Approximate values from a learned model for materials that may not exist (not calculations)

[ML-r2SCAN+rVV10] Rb2(OH)Br [P21/m]: bulk modulus B = 17.7 GPa
[ML-r2SCAN] CuInSnS4 [Imma]: bulk modulus B = 78 GPa
[ML-r2SCAN] La2AlNiIr [R-3m]: bulk modulus B = 69 GPa
[ML-r2SCAN] BaTi2Se4 [C2/m]: bulk modulus B = 47.4 GPa
[ML-r2SCAN] CuMg2BTe4 [I-4]: bulk modulus B = 50.2 GPa
[ML-r2SCAN] GdSrAl4 [F-43m]: bulk modulus B = 66 GPa
[ML-r2SCAN] Ca3YZn4Cu4 [P-6]: bulk modulus B = 57 GPa
[ML-r2SCAN] Pd2Pt2Si [C2/c]: bulk modulus B = 201 GPa
[ML-r2SCAN+rVV10] Tb2SnSe4 [C2/c]: bulk modulus B = 53 GPa
[ML-r2SCAN] BaSrCa3Si4 [Cmme]: bulk modulus B = 42.6 GPa
[ML-r2SCAN] Hf4CNS2 [P-3m1]: bulk modulus B = 189 GPa
[ML-r2SCAN] Ba2Si2Te [Fd-3m]: bulk modulus B = 31.3 GPa